Machine-learning estimates, not calculations

ML-estimated HSE06 hybrid DFT gives S substituting for P next to the Li interstitial (S_P–Li_i) in zinc-blende gallium monophosphide a binding energy of the complex (positive means attraction) for Fermi level at the conduction band minimum of -0.09 eV.
estimated HSE06 hybrid DFT gives Mn substituting for Hf next to the H interstitial (Mn_Hf–H_i) in ferroelectric orthorhombic hafnium(IV) oxide a binding energy of the complex (positive means attraction) for Fermi level at the conduction band minimum of -0.1 eV.
estimated HSE06 hybrid DFT gives N substituting for C next to Te substituting for Si (NC–TeSi) in 4H-carborundum a binding energy of the complex (positive means attraction) for (N_C-Te_Si)^{-1} formed from N_C^{+1} + Te_Si^{0} + 2 e⁻ of 1.51 eV.
surrogate HSE06 hybrid DFT gives Be substituting for Ga next to P substituting for Ga (BeGa–PGa) in beta-gallium sesquioxide a binding energy of the complex (positive means attraction) for (Be_Ga-P_Ga)^{+2} formed from Be_Ga^{0} + P_Ga^{+2} of 0.26 eV.
ML-HSE06 hybrid DFT predicts that Ag substituting for Mo next to In substituting for Mo (AgMo–InMo) in 2H-moly disulfide has a binding energy of the complex (positive means attraction) for Fermi level at the conduction band minimum of -0.9 eV.
ML-estimated HSE06 hybrid DFT predicts that Ta substituting for W next to Ta substituting for W (TaW–TaW) in tungstenite (tungsten(IV) sulfide) in P6_3/mmc, #194 has a binding energy of the complex (positive means attraction) for Fermi level at the conduction band minimum of -0.63 eV.
surrogate HSE06 hybrid DFT gives Y substituting for Si next to a native O interstitial (Y_Si–O_i) in low quartz (silicon(IV) oxide) a binding energy of the complex (positive means attraction) for (Y_Si-O_i)^{+1} formed from Y_Si^{0} + O_i^{+1} of 2.17 eV.
ML-HSE06 hybrid DFT predicts that Ag at a substitutional site next to the vacancy (AgSi–VSi) in elemental silicon-I has a binding energy of the complex (positive means attraction) for (Ag_Si-V_Si)^{-1} formed from Ag_Si^{0} + V_Si^{-1} of 3.33 eV.